Estimates from a network trained on simulations for real and hypothetical materials

ML-r2SCAN+rVV10 with HSE06 band edges gives Pt3Ge2(001) on top of Si(111) (remark: this method failed a lab check) an electron barrier of 0.71 eV.
ML-r2SCAN+U gives a (01-12) slab of ZnCoF6 (R-3, rhombohedral) a surface energy of 0.38 J/m2.
ML-r2SCAN meta-GGA predicts that a (101) slab of Li10Au3Ti4GaAl2As10 (C2, monoclinic) has an ionization energy of 4.01 eV.
ML-r2SCAN+rVV10 with HSE06 band edges predicts that a Ca2N contact to ML SnS2 (remark: this method failed a lab check) has an electron barrier of 0.14 eV.
ML-r2SCAN+U and HSE06 gives Ni2Se3O8 (Imm2, orthorhombic) a static permittivity of 7.7.
ML-r2SCAN with HSE06 band edges predicts that Se vacancy in PdSe8 (P-1) (remark: further charges may be stable) has a transition level above valence band (+1/0) of 0.26 eV.
ML-GW (G₀W₀@r2SCAN) predicts that ZnF2 (zinc difluoride) (P42/mnm, tetragonal) has a predicted band gap of 8.10 eV.
ML-r2SCAN meta-GGA predicts that AgGaO2 (silver gallium oxide) (I-42d, tetragonal) has a static permittivity of 11.4.
ML-r2SCAN with HSE06 band edges predicts that Cr vacancy in Sc6CrO12 (R-3) (in the growth that favours it most) (remark: further charges may be stable) has a formation energy with Fermi level in mid gap of 6.14 eV.
ML-r2SCAN with hybrid band edges predicts that a-Mg0.6Lu0.4O1.03P0.11 on top of Ge (remark: a learned potential made the glass; this method failed a lab check) has an electron barrier of 2.44 eV.
ML-r2SCAN meta-GGA predicts that CdZnS2 (Pna21, orthorhombic) has a mean electron mass of 0.188 m_e.
ML-DD-RSH-CAM predicts that carbon substituting for boron in Sr3B2S6 (C2/c, monoclinic) (remark: further charges may be stable) has a transition level above valence band (+1/0) of 2.24 eV.
ML-r2SCAN meta-GGA gives a (001) slab of LiLaCuP4 (Pmm2, orthorhombic) a surface energy of 0.54 J/m2.
ML-r2SCAN meta-GGA gives a (112) slab of Pt8Zn (I4/mmm, tetragonal) a surface energy of 1.79 J/m2.
ML-r2SCAN+rVV10 gives V5Ga4MoPt2 (Cmcm, orthorhombic) a predicted band gap of 0.00 eV.
ML-r2SCAN meta-GGA predicts that Mg2Al4Si5O18 (Cccm, orthorhombic) has a mean electron mass of 0.51 m_e.
ML-r2SCAN+rVV10 predicts that P42/mnm IrO2(100) on I41/a SrWO4(112) (remark: this method failed a lab check) has a work of separation of 1.40 J/m².
ML-r2SCAN meta-GGA gives amorphous Ti74B16Zr10 (remark: a learned potential made the glass; the modulus is about 15% above a fully relaxed glass's) a Young's modulus of 106 GPa.
ML-r2SCAN+rVV10 predicts that Sn8Se7S (R3m) has a predicted band gap of 0.25 eV.
ML-r2SCAN with hybrid band edges predicts that amorphous Zr0.6Nd0.4O1.8 on InP (remark: a learned potential made the glass; this method failed a lab check; 4f levels left out) has an electron barrier of 2.34 eV.
ML-r2SCAN with HSE06's shift predicts that amorphous Al2O3-SrO-ZrO2 (molar ratio 73.9:19.1:7) (remark: a learned potential made the glass; this method failed a lab check) has a predicted Tauc gap of 5.66 eV.
ML-HSE06 hybrid DFT gives ScNi5As (P4/mmm, tetragonal) a predicted band gap of 0.00 eV.
an ML model of a learned potential gives amorphous Se43S32As25 a density of 3.54 g/cm³.
ML-r2SCAN+rVV10 with HSE06 band edges predicts that a NbS2 contact to ML PbI2 (remark: this method failed a lab check) has an electron barrier of 1.93 eV.